Ca3Pt2Ge7 [No. 65] was studied in ML-r²SCAN, where its reflectance at a wavelength of 450 nm equals 50.7 %. Y3Co2Ge4 [C2/m] was studied in ML-r²SCAN, where its reflectance at a wavelength of 450 nm equals 43.8 %.